Estimates, from a fitted model

Table. ML-estimated T_m [K].
Gd₂La: 1347
Al₂O₈Ru₂Sr: 1713
AgAs₂S₆Sn: 775
I4/mmm LaCo10Mo2: 1498
CrPdSn: 1256
Br₁₀K₂Mg₃Zn: 724
Amm2 C₂CoTm: 1952
As5Tb: 1157